Estimates, from a fitted model

# ML-estimated unit-cell parameter c [Å]; ML-estimated bulk modulus [GPa]; ML-estimated atomic volume [Å³ per atom]; ML-estimated shear modulus [GPa]; ML-estimated melting temperature T_m [K]
NaFe4V3O12 [I-42d] 10.4 171 10.41 70 1505
tetragonal Ga<sub>0.5</sub>Fe<sub>0.5</sub>BrO [No. 129] 10.9 29.7 20.4 17 988
DySbS4 [I41/acd] 14.3 51 23.6 23 1242
GdAsNiO [P4/nmm] 8.3 92 15.88 42 1662
tetragonal Co<sub>29</sub>Yb<sub>3</sub>Si<sub>4</sub>B<sub>10</sub> [No. 129] 6.1 212 10.43 90 1630
PrSrAl [P-62m] 8.0 32.9 32.6 19 1091
EuSnRh [P-62m] 4.54 87 22.0 35 1529
tetragonal Y<sub>5</sub>Ga<sub>2</sub>Sn intermetallic [No. 140] 8.5 60 26.7 35 1587
rhombohedral ZnSr<sub>2</sub>S<sub>2</sub>O<sub>6</sub>F<sub>6</sub> [No. 148] 16.2 46.3 13.23 22 880
hexagonal NiBaCO<sub>3</sub>F<sub>2</sub> [No. 176] 9.4 70 12.17 37 1289
tetragonal AgAs<sub>2</sub> (silver arsenide) [No. 139] 8.7 65 20.8 23 869
Ba3LaRu2N9 [P63/mmc] 13.6 92 16.03 39 1406
Na3SeMn3P3O15 [P63/m] 8.0 76 12.15 36 1208
trigonal Re<sub>3</sub>O<sub>7</sub>I<sub>7</sub> [No. 159] 6.7 17.6 26.5 11 655
hexagonal TiPbCsO<sub>3</sub>F [No. 187] 7.1 41.4 18.16 21 1128
Cu0.06Zn0.94O [P63mc] 8.2 139 11.88 43 1960
tetragonal CuSn<sub>2</sub> intermetallic [No. 141] 8.8 71 21.2 27 647
rhombohedral KWBr<sub>6</sub> (potassium tungsten bromide) [No. 146] 15.3 11.6 31.9 5.5 599
MnPd0.45Pt4.55P [P4/mmm] 7.2 212 14.76 77 1564
hexagonal Mg<sub>3</sub>Er<sub>3</sub>Ge<sub>2</sub>Ni [No. 189] 4.35 69 21.1 48 1490
tetragonal Rh<sub>2</sub>CoP (rhodium cobalt phosphide) [No. 139] 6.5 218 12.37 80 1506
trigonal LiK<sub>3</sub>P<sub>2</sub>O<sub>6</sub>F<sub>2</sub> [No. 164] 6.9 36.7 14.82 20 1131
trigonal Ba<sub>3</sub>Ta<sub>2</sub>Cd<sub>0.79</sub>Cu<sub>0.21</sub>O<sub>9</sub> [No. 164] 7.8 133 14.23 66 2058
rhombohedral Zr<sub>6</sub>BPd<sub>12</sub> [No. 148] 8.0 171 16.21 47 1669
tetragonal FeGdHGe [No. 129] 7.3 91 14.94 52 1413
rhombohedral CsHoSe<sub>2</sub> (cesium holmium selenide) [No. 166] 24.9 39.5 31.8 24 1735
tetragonal FeIr<sub>0.8</sub>Ni<sub>0.2</sub> intermetallic [No. 123] 4.85 224 12.95 110 1859
hexagonal Al<sub>2</sub>BN<sub>3</sub>O<sub>12</sub> [No. 176] 8.5 28.6 12.43 18 702
trigonal EuIn<sub>2</sub>Si<sub>2</sub> (europium indium silicide) [No. 164] 8.0 52 24.8 33 1143
hexagonal RhTa<sub>3</sub>Y<sub>10</sub> intermetallic [No. 194] 9.0 61 27.4 27 1475
hexagonal Yb<sub>3</sub>CsSe<sub>2</sub>O<sub>6</sub>F<sub>6</sub> [No. 186] 11.0 52 15.37 30 1281
SrIn2Ir4Sn4 [I-42m] 9.4 128 21.3 57 1575